Machine-learning estimates, not calculations

* cubic TbHg(110) on a tetragonal AgLaOS(001) substrate: ML-predicted r2SCAN+rVV10 (remark: this method failed a lab check: work of separation) separation work 2.1 J m-2
* Fddd TiSi2(111) on P-43m Cu3NbSe4(110): ML-predicted r2SCAN+rVV10 (remark: this method failed a lab check: work of separation) separation work 0.9 J m-2
* Y(0001)/polar orthorhombic hafnia-structured HfO2(100): ML-predicted r2SCAN+rVV10 (remark: this method failed a lab check: a work of adhesion's change between two substrates) ideal work of separation (W_sep) 2.3 J m-2
* orthorhombic YAlO3(001) on a hexagonal AlN(11-20) substrate: ML-predicted r2SCAN+rVV10 separation work 2.4 J m-2